* Zr2InGa2 (P4/mbm): ML-r2SCAN reflectance at 550 nm 50.3 %
* monoclinic Sc-Ni-Al compound Sc3Ni4Al2 (No. 12): ML-r2SCAN reflectance at 550 nm 51.3 %
* monoclinic Pu5Se7 (plutonium selenide) (No. 12): ML-r2SCAN reflectance at 550 nm 26.0 %
* tetragonal La-Nb-Ru compound LaNbRu2 (No. 123): ML-r2SCAN reflectance at 550 nm 57.3 %
* IrBe (Pm-3m): ML-r2SCAN reflectance at 550 nm 61.5 %
* orthorhombic Y4Ga2CoBiAu9 (No. 46): ML-r2SCAN reflectance at 550 nm 56.3 %
* monoclinic MoNi2O2Se (No. 11): ML-r2SCAN+rVV10 reflectance at 550 nm 39.5 %
* tetragonal Ca-Mg-In-Sn compound Ca12Mg10In7Sn (No. 134): ML-r2SCAN reflectance at 550 nm 63.9 %
* tetragonal Cr7Ge (chromium germanide) (No. 129): ML-r2SCAN reflectance at 550 nm 51.0 %
* tetragonal Ba2Ag4SiAs3 (No. 115): ML-r2SCAN reflectance at 550 nm 33.7 %
* monoclinic CsHf2Te3Se (No. 11): ML-r2SCAN reflectance at 550 nm 30.4 %
* triclinic Ba-Zn-Pd compound Ba2ZnPd (No. 1): ML-r2SCAN reflectance at 550 nm 52.1 %
* Y6Bi3P2Te (C2/m): ML-r2SCAN+rVV10 reflectance at 550 nm 35.9 %
* tetragonal Ca2MgPd4As3 (calcium magnesium palladium arsenide) (No. 115): ML-r2SCAN reflectance at 550 nm 47.8 %
* monoclinic Sr2CaTaO6 (strontium calcium tantalum oxide) (No. 14): ML-r2SCAN reflectance at 550 nm 6.7 %
* orthorhombic Hf-Ca compound Hf4Ca (No. 74): ML-r2SCAN reflectance at 550 nm 52.3 %
* CaMgAgGa (Cmc21): ML-r2SCAN reflectance at 550 nm 60.3 %
* orthorhombic Y6C2Bi3Te (No. 42): ML-r2SCAN reflectance at 550 nm 38.8 %
* Fe2Mo3Ir8 (Cmcm): ML-r2SCAN reflectance at 550 nm 65.2 %
* BaZnGa (P21/m): ML-r2SCAN reflectance at 550 nm 48.2 %
* rhombohedral Sc8NTe4Se3 (No. 166): ML-r2SCAN reflectance at 550 nm 30.2 %
* rhombohedral Ni-Bi compound Ni2Bi3 (No. 167): ML-r2SCAN+rVV10 reflectance at 550 nm 63.1 %
* orthorhombic Sr3Ge8Sn3 (No. 71): ML-r2SCAN reflectance at 550 nm 59.9 %
* trigonal SrAl2Si2 (strontium aluminum silicide) (No. 164): ML-r2SCAN reflectance at 550 nm 44.2 %
* monoclinic MgZr2Ti3AuC3 (No. 8): ML-r2SCAN reflectance at 550 nm 43.2 %
* BaNiAl3 (P21/m): ML-r2SCAN reflectance at 550 nm 51.3 %
* Sr2RhAl6 (P-3m1): ML-r2SCAN reflectance at 550 nm 57.9 %
* Mn2RhGa (I4/mmm): ML-r2SCAN reflectance at 550 nm 51.5 %
* Ti5WZn2 (I4/mmm): ML-r2SCAN reflectance at 550 nm 51.6 %
* rhombohedral U-Mg-Al compound U2Mg16Al (No. 160): ML-r2SCAN reflectance at 550 nm 69.8 %
* cubic CoSb2 (cobalt antimonide) (No. 227): ML-r2SCAN reflectance at 550 nm 55.8 %
* orthorhombic Ti-Cu-Zn-In compound TiCuZnIn (No. 47): ML-r2SCAN reflectance at 550 nm 42.1 %